A fitted model's guesses for materials that may not exist:

[ML-r²SCAN] Bi2 Br1 La1 O4 (P4/mmm): phonon contribution to the Helmholtz free energy (T = 600 K) = -126 meV atom⁻¹
[ML-r²SCAN] Ge3 Mg1 O6 (P312): universal anisotropy index (5G_V/GR + KV/KR − 6) = 1.42